Machine-learning estimates, not calculations

| compound | symmetry | case | method | migration barrier [eV] |
|---|---|---|---|---|
| 4H-SiC | No. 186 | interstitial Ti (Ti(i)) diffusion, 4+ charge state | estimated HSE06 | 2.52 |